Rough figures, taken from calculations and perturbed at random

When a H atom at an interstitial site beside substitutional S on the O sublattice in baddeleyite-type HfO2 is calculated with approximate HSE06 (remark: S_O–H_i(+5) may not be converged; a level of S_O–H_i may be missing), the +5/+3 thermodynamic level (from VBM) is 1.15 eV.